Estimated by a model fitted to DFT

rhombohedral SrCN2(01-12) on orthorhombic CaZrO3(100) by ML-estimated r2SCAN+rVV10 → work of separation 1.29 J/m²
Pt3Sn(111)–Ta2Si(101) interface by ML-estimated r2SCAN+rVV10 (remark: this method has passed no lab check, and failed one on pairs that react) → work of separation 3.95 J/m²
hexagonal Zr5Si3(0001) on cubic CdF2(111) by ML-estimated r2SCAN+rVV10 (remark: this method failed a lab check: work of separation) → work of separation 2.14 J/m²
cubic Fe(111) on cubic Tl2PtCl6(111) by ML-estimated r2SCAN+rVV10 (remark: this method failed a lab check: work of separation) → work of separation 1.68 J/m²
orthorhombic Pd2B(010) on pyrite-type RuTe2(100) by ML-estimated r2SCAN+rVV10 (remark: this method failed a lab check: work of separation) → work of separation 1.65 J/m²
monoclinic LaNbO4(22-1) on cubic Li2Te(111) by ML-estimated r2SCAN+rVV10 → work of separation 0.82 J/m²
tetragonal TaO2(110) on L12 CuAu3(111) by ML-estimated r2SCAN+rVV10 → work of separation 1.2 J/m²
tetragonal BaTe2(112) on cubic ZnSe(110) by ML-estimated r2SCAN+rVV10 → work of separation 0.54 J/m²
tetragonal Fe2B(211) on rhombohedral Bi(01-12) by ML-estimated r2SCAN+rVV10 → work of separation 2.01 J/m²
C49 ZrSi2(010) on cubic Sc3InN(110) by ML-estimated r2SCAN+rVV10 → work of separation 2.73 J/m²
Sb(0001)–LiGaO2(100) interface by ML-estimated r2SCAN+rVV10 (remark: this method failed a lab check: a work of adhesion's change between two substrates) → work of separation 0.73 J/m²
monoclinic TiO(201) on rock-salt ThSe(100) by ML-estimated r2SCAN+rVV10 → work of separation 1.69 J/m²
L12 NbIr3(111) on hexagonal Ta2GaC(0001) by ML-estimated r2SCAN+rVV10 → work of separation 5.94 J/m²
β-In2S3(001) on tetragonal AgTcO4(001) by ML-estimated r2SCAN+rVV10 → work of separation 0.57 J/m²
hexagonal NdGa2(10-12) on defect chalcopyrite ZnIn2Te4(100) by ML-estimated r2SCAN+rVV10 (remark: this method failed a lab check: work of separation) → work of separation 1.39 J/m²
Pm-3n Mo3Ge(100) on R-3c Cr2O3(10-11) by ML-estimated r2SCAN+rVV10 (remark: this method failed a lab check: work of separation) → work of separation 3.02 J/m²
hexagonal LiPd(0001) on rosiaite-type PbSb2O6(10-11) by ML-estimated r2SCAN+rVV10 (remark: this method failed a lab check: work of separation) → work of separation 3.48 J/m²
Pb(001)–CaWO4(112) interface by ML-estimated r2SCAN+rVV10 (remark: this method failed a lab check: a work of adhesion's change between two substrates) → work of separation 0.38 J/m²
orthorhombic Pd3Te2(010) on cubic NaCl(110) by ML-estimated r2SCAN+rVV10 (remark: this method failed a lab check: work of separation) → work of separation 0.46 J/m²
I4/m Zr5Te4(100) on Pnnm CrB4(100) by ML-estimated r2SCAN+rVV10 → work of separation 1.86 J/m²
tetragonal MnAl(001) on orthorhombic Te2SO7(010) by ML-estimated r2SCAN+rVV10 (remark: this method failed a lab check: work of separation) → work of separation 1.27 J/m²
trigonal ZrTe2(0001) on cubic VN(100) by ML-estimated r2SCAN+rVV10 → work of separation 0.73 J/m²
cubic NiAl(110) on tetragonal CoPt(100) by ML-estimated r2SCAN+rVV10 → work of separation 3.47 J/m²
ε-Cu15Si4(100) on cubic AuZn(100) by ML-estimated r2SCAN+rVV10 → work of separation 2.7 J/m²